Formula, Functional, Interface energy [J/m²]
MoIr/AlGaAs2(110), ML-r2SCAN, 1.19
NiAs/AlGaSb2(110), ML-r2SCAN, 0.61
YCu2/CdS(10-10), ML-r2SCAN, -1.61
LaH2/Si(110), ML-r2SCAN, 0.19
ScSi/InGaP2(001), ML-r2SCAN, -0.43
NiGa on GaN(000-1), ML-r2SCAN, 1.41
HfPt3/In2AsP(001), ML-r2SCAN, 1.08
ScPt/Ga2AsSb(001), ML-r2SCAN, 0.39
TiGa3/InGaP2(110), ML-r2SCAN, 0.90
Ta2B/ZnO(0001), ML-r2SCAN, -1.26
ZrOs/CdSe(10-10), ML-r2SCAN, 0.19
HfIr3/Ge(110), ML-r2SCAN, 0.63
AuCu/AlAs(001), ML-r2SCAN, 0.70
NbSi2/diamond(110), ML-r2SCAN, 4.20
VNi2Ga/Cd2SeTe(110), ML-r2SCAN, 0.82
TaMoN/BAs(110), ML-r2SCAN, 0.59